Approximate values: calculated results with some random noise added.

With the approximate r2SCAN functional, the E(solute at interface) − E(solute in bulk GaAs) for the Al0.25Ga0.75As/GaAs(001) heterostructure with an interfacial As atom replaced by P (1.56 x 10^14 cm^-2) works out to about 0.01 eV.
In the approximate r2SCAN description of F as an interstitial at the interface of AlAs on GaAs(001) (1.56×10¹⁴ per cm²), the E(solute at interface) − E(solute in bulk GaAs) is about -0.91 eV.
The short answer is that the approximate r2SCAN impurity energy at the interface relative to the Si interior for the Si-on-Si0.75Ge0.25(001) heterojunction with Sn incorporated on an interfacial Ge or Si lattice site (0.41 x 10^14 cm^-2) (remark: the alloy is an ordered stand-in) is about 0.0 eV.
For the E(solute at interface) − E(solute in bulk AlN) for Sn in place of Al or Ga at the interface of AlN on GaN(0001) (2.85×10¹⁴ per cm²), the approximate r2SCAN value is -0.3 eV.
Evaluating the impurity energy at the interface relative to the Si interior for In substituting for Ge or Si at the Si0.75Ge0.25/Si(001) heterointerface (0.84 x 10^14 cm^-2) (remark: the alloy is an ordered stand-in) with approximate r2SCAN gives -0.06 eV.
[approximate r2SCAN] The impurity energy at the interface relative to the Si interior for C substituting for Ge or Si at the Si0.75Ge0.25/Si(001) heterointerface (1.69 x 10^14 cm^-2) (remark: the alloy is an ordered stand-in) is about -0.04 eV.
